La2Rb3Se6Y (space group C2/m, #12) was studied in ML-HSE06, where its estimated band gap equals 3.00 eV. amorphous Al18Ni5Ta77 alloy was studied in ML-r2SCAN (remark: a learned potential made the glass; the modulus is about 15% above a fully relaxed glass's), where its Young's modulus of elasticity equals 151 GPa. lutetium borate (space group R-3c, #167) was studied in ML-PBE0, where its static dielectric constant ε0 equals 10.9. Within ML-r2SCAN+rVV10 with HSE06 band edges, copper(001) in contact with quartz-structured silica(0001) is found to have an n-type Schottky barrier height of 2.31 eV.